Estimated by a model fitted to DFT

compound & method & remark & ideal work of separation [J/m2] \\
\hline
fcc Al(100) on top of perovskite GdScO$_{3}$(001) & surrogate r2SCAN+rVV10 & this method failed a lab check: work of separation & 1.3 \\
I4/mmm MoSi2(110) on F-43m CdSe(111)A & surrogate r2SCAN+rVV10 & this method failed a lab check: work of separation & 1.2 \\
P6/mmm LaZn5(0001) on Pm-3n V3Si(110) & surrogate r2SCAN+rVV10 & - & 3.6 \\
Ir(111) on CoSi2(111) (fluorite structure) & surrogate r2SCAN+rVV10 & this method has passed no lab check, and failed one on pairs that react & 4.4 \\
hexagonal TaS$_{2}$(0001) on top of trigonal ZrSe$_{2}$(0001) & surrogate r2SCAN+rVV10 & this method failed a lab check: work of separation & 0.3 \\
hexagonal LiPd(0001) on top of cubic VN(100) & surrogate r2SCAN+rVV10 & - & 1.9 \\
ZrO2-terminated BaZrO$_{3}$(001) with an Y(0001) overlayer & surrogate r2SCAN+rVV10 & this method failed a lab check: a work of adhesion's change between two substrates & 1.7 \\
trigonal MgI$_{2}$(0001) on top of rhombohedral NaBiO$_{3}$(0001) & surrogate r2SCAN+rVV10 & - & 0.2 \\
cubic TaC(100) on top of cubic CoSi(111) & surrogate r2SCAN+rVV10 & - & 3.4 \\
rhombohedral Ti$_{2}$O$_{3}$(11$\bar{2}$0) on top of orthorhombic Ag$_{3}$Sn(001) & surrogate r2SCAN+rVV10 & - & 1 \\
tetragonal Sn(110) on top of rhombohedral RbHoS$_{2}$(11$\bar{2}$0) & surrogate r2SCAN+rVV10 & this method failed a lab check: work of separation & 0.7 \\
cubic HfO$_{2}$(110) on top of orthorhombic Sr$_{3}$GeO(100) & surrogate r2SCAN+rVV10 & - & 1.2 \\
Fddd TiSi2(001) on I4/mmm MoSi2(101) & surrogate r2SCAN+rVV10 & - & 3.3 \\
hexagonal TaSi$_{2}$(10$\bar{1}$0) on top of cubic PbTe(110) & surrogate r2SCAN+rVV10 & this method failed a lab check: work of separation & 1.6 \\
fcc Cu(100) on top of cubic SrMg(100) & surrogate r2SCAN+rVV10 & - & 2.1 \\
cubic ThN(100) on top of fcc Pt(111) & surrogate r2SCAN+rVV10 & - & 4.1 \\